Estimates, from a fitted model

Table. ML-estimated work function [eV].
Co3Ge is 4.8
TlBi0.38Sb0.62Te2 is 4.8
KYSnS4 is 4.5
Ta2SiTe4 is 4.4
NdPdN is 3.1
CoH8C2O2Cl2N4 (space group P21/c, monoclinic) is 4.9
TlGe is 4.0
Sn0.6O0.4 (space group I41/amd, tetragonal) is 4.4
TlBi0.21Sb0.79Te2 is 4.8
RbRu2As2 (space group I4/mmm) is 1.5
Pt2Ge (space group I4/mmm) is 5.1
Pr0.8Sm0.2B5.87 is 3.0
SiIr3O8 is 5.9
Ag2GeTe4 is 5.0
MgAl is 3.8
Bi1.9Sb0.1Te1.85Se1.15 is 5.1
LaO3 is 4.5
Co2.07Zn0.93O4 is 5.3
CuPdO2 is 5.7
Ga0.3In1.7Se3 is 5.1
BiTe0.85S0.15 is 4.9
CH5As2SnBr3 (space group Pm-3m, cubic) is 4.8
Zn2In4GeS6 is 5.0
PbP2S6 is 4.8